Machine-learning estimates, not calculations

Q: What does ML-predicted r2SCAN+rVV10 give for ZrAl3 (101) covered by MnPt (110)?
A: The work of separation is 3.6 J m-2.

Q: What does ML-predicted r2SCAN+rVV10 give for Pm-3m BaNbO3(111) on Fm-3m CaF2(111) (remark: this method failed a lab check: work of separation)?
A: The work of separation is 0.77 J m-2.

Task: estimate the ML-predicted r2SCAN+rVV10 result for Fm-3m MgSe(100) on Pm-3m PbTiO3(110).
Answer: work of separation 1.05 J m-2

Q: What does ML-predicted r2SCAN+rVV10 give for Ir (100) covered by LuMg (110)?
A: The work of separation is 5.39 J m-2.